Estimated by a model fitted to DFT

## cubic ZnTe, Nb–W complex (Nb(Zn)–W(Zn))
estimated HSE06 results
remark: shallow levels aren't counted
(3+/2+) thermodynamic transition level above the valence band edge: 0.19 eV

## wurtzite AlN [P63mc], As on Al's site next to Ge on Al's site
ML-estimated HSE06 results
pairing energy (> 0 is attractive) for Fermi energy at mid-gap: -0.56 eV

## ceria (CeO2) [Fm-3m], Sn on Ce's site next to interstitial O
surrogate HSE06 results
pairing energy (> 0 is attractive) for neutral defects: 0.34 eV

## monoclinic HfO2 [P21/c, No. 14], vacancy–Li complex (V(O)–Li(i))
surrogate HSE06 results
pairing energy (> 0 is attractive) for (V(O)–Li(i))³⁺ from V(O)²⁺ + Li(i)⁺: -0.17 eV

## SiC [P63mc, No. 186], interstitial Ta (Ta(i)) diffusion, 4H, +2 charge state
surrogate HSE06 results
migration barrier: 2.21 eV

## alpha-Al2O3 [R-3c, No. 167], Li–N complex (Li(Al)–N(i))
surrogate HSE06 results
remark: shallow levels aren't counted
(+/0) thermodynamic transition level below the conduction band edge: 6.72 eV

## antiferrodistortive SrTiO3, C–Sb complex (C(O)–Sb(Sr))
ML-estimated HSE06 results
pairing energy (> 0 is attractive) for neutral defects: 1.76 eV

## tetragonal rutile SnO2, Fe–P complex (Fe(Sn)–P(O))
surrogate HSE06 results
remark: shallow levels aren't counted
(3+/+) thermodynamic transition level below the conduction band edge: 1.18 eV

## cubic GaAs, B–Ni complex (B(Ga)–Ni(Ga))
ML-HSE06 results
remark: shallow levels aren't counted
(0/-) thermodynamic transition level above the valence band edge: 0.18 eV

## rhombohedral perovskite LaAlO3, Ti–Fe complex (Ti(Al)–Fe(i))
estimated HSE06 results
remark: shallow levels aren't counted
(3+/2+) thermodynamic transition level above the valence band edge: 2.04 eV

## zinc-blende AlAs [F-43m], C on As's site next to Ca on Al's site
ML-estimated HSE06 results
pairing energy (> 0 is attractive) for (C(As)–Ca(Al))⁻ from C(As)⁻ + Ca(Al)⁰: 0.42 eV

## alpha-quartz SiO2, P–Li complex (P(O)–Li(i))
estimated HSE06 results
pairing energy (> 0 is attractive) for neutral defects: 4.84 eV